Estimates, from a fitted model

For each compound: ML-estimated bulk modulus K [GPa]; ML-estimated tensile modulus [GPa]; ML-estimated coefficient of linear thermal expansion [ppm/°C]; ML-estimated formation energy [eV/atom]
Al<sub>6</sub>La<sub>6</sub>O<sub>31</sub>P<sub>4</sub>Sr<sub>3</sub> 122 153 8.8 -3.48
I<sub>4</sub>KMg 12.3 14.0 34.5 -1.27
La2TmAgS5 72 84 12.9 -2.02
Zr<sub>0.9</sub>Ti<sub>0.1</sub>N<sub>0.91</sub> 236 391 7.9 -1.90
CsSe<sub>2</sub>Ti 29.6 43.0 21.7 -1.44
NPt<sub>2</sub>W<sub>3</sub> 380 365 6.9 -0.27
Sb2Se0.08S2.92 27.6 38.0 19.1 -0.28
F<sub>6</sub>FeMg<sub>2</sub> 99 117 11.7 -3.39
BN<sub>0.97</sub>O<sub>0.03</sub> (space group F-43m) 370 840 2.0 -1.40
Dy<sub>2</sub>InSi<sub>2</sub> 82 114 12.7 -0.74
GaMnYb 62 92 16.8 -0.39
Bi<sub>2</sub>Co<sub>3</sub>S<sub>2</sub> 81 85 15.4 -0.28
Ni<sub>0.8</sub>Te<sub>2</sub>Au<sub>0.2</sub> 56 71 14.2 -0.19
IrO<sub>4</sub>W (space group Pnna) 247 218 5.0 -1.57
LuIn2 (space group P6/mmm) 67 80 16.7 -0.49
Ba<sub>2</sub>H<sub>4</sub>Mg 30.3 49.7 17.5 -0.50
Hf<sub>3.5</sub>Y<sub>1.5</sub>Bi<sub>3</sub> 88 101 10.6 -0.58
NW<sub>2</sub> 382 385 6.2 -0.18
Fe<sub>4</sub>LaZn<sub>12</sub> 100 137 16.1 -0.13
B<sub>6</sub>BeS<sub>13</sub>Sr<sub>3</sub> 38.7 52 13.8 -1.10
Cr<sub>5</sub>Cs<sub>2</sub>F<sub>17</sub> 39.7 68 16.2 -3.05
SmGaO3 185 232 9.3 -3.09
Ta3TlCo 183 204 7.5 -0.02
MnSe<sub>1.2</sub>S<sub>0.8</sub> (space group Pa-3) 58 82 15.1 -0.65